- Ni2Zn (#10): ML-r²SCAN (remark: probably metallic, and in good metals electrons carry most of the heat) minimum lattice thermal conductivity 1.28 W/(m K)